The numbers that follow are not calculations or measurements: all are machine-learned estimates of what the specified method would give. Some random noise has been added.

For the Co_i-Zn_i associate in zircon-type hafnium silicate, the pair binding energy for neutral pair from neutral constituents (energy released on pairing) at the ML-DFT-HSE06 level of theory is 1.0 eV.
The value we adopt for the ML-DFT-HSE06 binding energy of the complex (positive means attraction) for neutral pair from neutral constituents of interstitial C next to interstitial Ru in wurtzite ZnO (P63mc) is 3.8 eV.
The table lists the ML-DFT-HSE06 binding energy (neutral defects, energy released on pairing) for a chromium interstitial defect paired with a scandium interstitial defect in monoclinic hafnium(IV) oxide as 0.5 eV.
The ML-DFT-HSE06 result for the pair binding energy (positive means attraction) for neutral pair from neutral constituents of a defect pair of an interstitial vanadium atom and an interstitial Cr atom in zinc telluride (No. 216) is 3.3 eV.
